# Neural-network predictions (not first-principles results)

Within ML-r2SCAN with HSE06 band edges, Ni on Be's site in ZnBeSe2 (Pna21) (remark: further charges may be stable) is found to have a charge-state transition level (-/0) referenced to the VBM of 2.01 eV.
Within ML-HSE06 hybrid DFT, a Li vacancy (V_Li) in alpha-pentalithium gallate (remark: further charges may be stable) is found to have a charge-state transition level (-/0) referenced to the VBM of 0.97 eV.
Within ML-r2SCAN with HSE06 band edges, a Mn-on-Ho substitution (Mn_Ho) in La4Ho2AlFeO12 (P21/c, no. 14) (remark: further charges may be stable; 4f levels left out) is found to have a charge-state transition level (-/0) referenced to the VBM of 2.40 eV.
A Te antisite on the Zn site (Te_Zn) in Zn4TeS3 (R3m, no. 160) was studied in ML-DD-RSH-CAM (remark: further charges may be stable), where its charge-state transition level (-/0) referenced to the VBM equals 1.20 eV.
Within ML-r2SCAN with HSE06 band edges, a N vacancy (V_N) in BeGeN2 (Pna21, no. 33) (remark: further charges may be stable) is found to have a charge-state transition level (-/0) referenced to the VBM of 3.74 eV.
Within ML-r2SCAN with HSE06 band edges, a Te-on-As substitution (Te_As) in LuNiAs (F-43m, no. 216) (remark: further charges may be stable) is found to have a charge-state transition level (-/0) referenced to the VBM of 0.74 eV.
Within ML-HSE06 hybrid DFT, Mg on Nd's site in NdP5O14 (Pmna) (remark: further charges may be stable; 4f levels left out) is found to have a charge-state transition level (-/0) referenced to the VBM of 0.99 eV.
Within ML-r2SCAN with HSE06 band edges, a Bi-on-As substitution (Bi_As) in MgAs2 (I4122, no. 98) (remark: further charges may be stable) is found to have a charge-state transition level (-/0) referenced to the VBM of 1.68 eV.
A Se vacancy (V_Se) in K3Zn2CdAs3Se9 (P21/m, no. 11) was studied in ML-HSE06 hybrid DFT (remark: further charges may be stable), where its charge-state transition level (-/0) referenced to the VBM equals 1.94 eV.
A W-on-Ta substitution (W_Ta) in calcium pyrotantalate (C2/m, no. 12) was studied in ML-r2SCAN with HSE06 band edges (remark: further charges may be stable), where its charge-state transition level (-/0) referenced to the VBM equals 5.28 eV.
A N-on-Se substitution (N_Se) in lanthanum oxyselenide (P-3m1, no. 164) was studied in ML-HSE06 hybrid DFT (remark: further charges may be stable), where its charge-state transition level (-/0) referenced to the VBM equals 1.16 eV.
Within ML-DD-RSH-CAM, a Se vacancy (V_Se) in Mg4TeSe2S (R3m, no. 160) (remark: further charges may be stable) is found to have a charge-state transition level (-/0) referenced to the VBM of 2.80 eV.